Rough figures, taken from calculations and perturbed at random

formula & case & functional & binding energy of the complex (> 0 is attractive) for n-type limit, EF = Ec [eV] \\
\hline
m-HfO2 & copper at an interstitial site paired with yttrium at the hafnium position (Cu_i–Y_Hf) & approximate HSE06 & 0.35 \\